Machine-learning estimates, not calculations

3C-SiC, boron-bismuth pair (B$_{\mathrm{C}}$–Bi$_{\mathrm{Si}}$) by ML-estimated HSE → binding energy (energy released on pairing) for B$_{\mathrm{C}}^{-1}$ + Bi$_{\mathrm{Si}}^{+1}$ -> (B$_{\mathrm{C}}$–Bi$_{\mathrm{Si}}$)$^{0}$ 1.03 eV
zinc blende GaP in F$\bar{4}$3m, chromium-hydrogen pair (Cr$_{\mathrm{i}}$–H$_{\mathrm{i}}$) by ML-predicted HSE → binding energy (energy released on pairing) for Cr$_{\mathrm{i}}^{0}$ + H$_{\mathrm{i}}^{-1}$ -> (Cr$_{\mathrm{i}}$–H$_{\mathrm{i}}$)$^{-1}$ 0.82 eV
beta-Ga$_{2}$O$_{3}$ in C2/m, hafnium-lithium pair (Hf$_{\mathrm{Ga}}$–Li$_{\mathrm{i}}$) by ML-estimated HSE → binding energy (energy released on pairing) for Hf$_{\mathrm{Ga}}^{+1}$ + Li$_{\mathrm{i}}^{+1}$ -> (Hf$_{\mathrm{Ga}}$–Li$_{\mathrm{i}}$)$^{+2}$ -0.39 eV
zinc blende ZnSe in F$\bar{4}$3m, strontium-hydrogen pair (Sr$_{\mathrm{Zn}}$–H$_{\mathrm{i}}$) by ML-HSE → binding energy (energy released on pairing) for p-type limit, E$_{F}$ = E$_{v}$ 0.31 eV
c-Si, palladium-titanium pair (Pd$_{\mathrm{Si}}$–Ti$_{\mathrm{Si}}$) by ML-HSE → binding energy (energy released on pairing) for Pd$_{\mathrm{Si}}^{+1}$ + Ti$_{\mathrm{Si}}^{0}$ -> (Pd$_{\mathrm{Si}}$–Ti$_{\mathrm{Si}}$)$^{+1}$ 0.52 eV
wurtzite GaN in P6$_{3}$mc, lithium-nickel pair (Li$_{\mathrm{Ga}}$–Ni$_{\mathrm{i}}$) by ML-estimated HSE → binding energy (energy released on pairing) for Li$_{\mathrm{Ga}}^{-1}$ + Ni$_{\mathrm{i}}^{+1}$ -> (Li$_{\mathrm{Ga}}$–Ni$_{\mathrm{i}}$)$^{0}$ 2.98 eV
Si$_{2}$N$_{2}$O in Cmc2$_{1}$, cobalt-manganese pair (Co$_{\mathrm{i}}$–Mn$_{\mathrm{i}}$) by ML-estimated HSE → binding energy (energy released on pairing) for Co$_{\mathrm{i}}^{+1}$ + Mn$_{\mathrm{i}}^{+2}$ -> (Co$_{\mathrm{i}}$–Mn$_{\mathrm{i}}$)$^{+3}$ -1.14 eV
anatase (TiO$_{2}$), gallium-chromium pair (Ga$_{\mathrm{Ti}}$–Cr$_{\mathrm{i}}$) by estimated HSE → binding energy (energy released on pairing) for Ga$_{\mathrm{Ti}}^{-1}$ + Cr$_{\mathrm{i}}^{+3}$ -> (Ga$_{\mathrm{Ti}}$–Cr$_{\mathrm{i}}$)$^{+2}$ 0.69 eV
InGaZnO4 in P2/m, B on Zn's site next to Zn on Ga's site, an ordered alloy by estimated HSE → binding energy (energy released on pairing) for B$_{\mathrm{Zn}}^{+1}$ + Zn$_{\mathrm{Ga}}^{0}$ -> (B$_{\mathrm{Zn}}$–Zn$_{\mathrm{Ga}}$)$^{+1}$ 0.33 eV
cubic Y2O3 in Ia-3, Si on Y's site next to interstitial vanadium (V, which isn't a vacancy) by estimated HSE → binding energy (energy released on pairing) for Si$_{\mathrm{Y}}^{-1}$ + vanadium$_{\mathrm{i}}^{-1}$ -> (Si$_{\mathrm{Y}}$–vanadium$_{\mathrm{i}}$)$^{-2}$ 2.2 eV
B1 MgO, aluminum-lanthanum pair (Al$_{\mathrm{Mg}}$–La$_{\mathrm{Mg}}$) by ML-estimated HSE → binding energy (energy released on pairing) for Al$_{\mathrm{Mg}}^{+1}$ + La$_{\mathrm{Mg}}^{+1}$ + 2 e⁻ -> (Al$_{\mathrm{Mg}}$–La$_{\mathrm{Mg}}$)$^{0}$ 0.16 eV
diamond-cubic Ge in Fd-3m, interstitial Li next to interstitial N by estimated HSE → binding energy (energy released on pairing) for neutral defects 1.25 eV